Q: What does ML-r2SCAN+rVV10 give for the tetragonal Zr2Ni (110)/cubic LaNi2 (100) interface (remark: this method failed a lab check)?
A: The work of separation is 3.61 J/m².

Task: estimate the ML-r2SCAN with HSE06's shift result for amorphous 35.1Nb2O5–47.3GeO2–17.6Ta2O5 (mol%) (remark: a learned potential made the glass; this method failed a lab check).
Answer: predicted Tauc gap 4.46 eV

Q: What does ML-r2SCAN meta-GGA give for V6Cu2NiAg6O21 [No. 2]?
A: The shear modulus is 22.4 GPa.

Task: estimate the ML-r2SCAN+rVV10, quasi-harmonic to first order result for Mg3RuO5 [No. 12].
Answer: mean linear thermal expansion at 300 K by r2SCAN 7.7 10⁻⁶/K

Q: What does ML-r2SCAN meta-GGA give for La2MnPd9 [No. 123]?
A: The bulk modulus is 128 GPa.

Q: What does ML-r2SCAN meta-GGA give for a ZrW2 contact on AlGaSb2 (110)?
A: The interface energy is 0.57 J/m².

Task: estimate the ML-HSE06 hybrid DFT result for MgGa3Te4 [No. 164].
Answer: predicted band gap 1.03 eV

Q: What does ML-r2SCAN meta-GGA give for ZnSnN2 [No. 14]?
A: The hole mass is 1.12 m_e.

Q: What does an ML model of an optimally tuned hybrid with spin-orbit coupling give for Cs6Br7 [No. 10]?
A: The predicted band gap is 5.64 eV.

Q: What does ML-r2SCAN meta-GGA give for K4LiC6N8O11 [P2]?
A: The hole mass is 17.3 m_e.

Task: estimate the ML-r2SCAN meta-GGA result for Nb2Co3Ge (10-11) [No. 194].
Answer: surface energy 2.50 J/m2

Q: What does ML-r2SCAN+rVV10 give for Na3SbO4 (010) [No. 31]?
A: The surface energy is 0.50 J/m2.

Q: What does ML-r2SCAN meta-GGA give for Hf4AuAlC2 [No. 8]?
A: The predicted band gap is 0.00 eV.

Task: estimate the ML-r2SCAN meta-GGA result for amorphous 44.2Ga2O3–45MgO–10.9Al2O3 (mol%) (remark: a learned potential made the glass).
Answer: predicted gap with tail states 3.29 eV

Task: estimate the ML-r2SCAN meta-GGA result for YAlSi2O7 [C2].
Answer: electronic permittivity 3.04

Task: estimate the ML-r2SCAN+rVV10 with HSE06 band edges result for rhombohedral KNdS2 (10-14) on top of tetragonal Ga2AsP (001) [zincblende (100)], coincidence cell 4 (remark: 4f levels left out).
Answer: valence offset (film less substrate) -1.77 eV

Q: What does ML-r2SCAN meta-GGA give for amorphous W80N15Zr5 (remark: a learned potential made the glass)?
A: The density is 16.46 g/cm³.

Task: estimate the ML-r2SCAN meta-GGA result for a PtIn2 contact on Si (100), with segregated Bi.
Answer: interface energy 0.90 J/m²

Q: What does ML-HSE06 hybrid DFT give for LiAlSi2As4 (001) [No. 2] (from the bulk band edges)?
A: The ionization energy is 5.16 eV.

Q: What does ML-r2SCAN meta-GGA give for amorphous Si43Ta26Al25Sr6 oxide (remark: a learned potential made the glass)?
A: The formation energy is -3.00 eV/atom.

Task: estimate the ML-r2SCAN meta-GGA result for MgBeSe2 [No. 33].
Answer: static dielectric constant 7.5

Q: What does ML-r2SCAN+rVV10 with HSE06 band edges give for the orthorhombic NiSi (001)/tetragonal BaMoO4 (001) contact (remark: this method failed a lab check)?
A: The electron barrier is 0.69 eV.

Q: What does ML-r2SCAN meta-GGA give for Hf2CBi [No. 166]?
A: The phonon-limited resistivity at 300 K is 22.3 μΩ cm.

Q: What does ML-RPBE give for Ni2TiO4 (201) [No. 65]?
A: The adsorption energy of Cl by RPBE is 0.09 eV.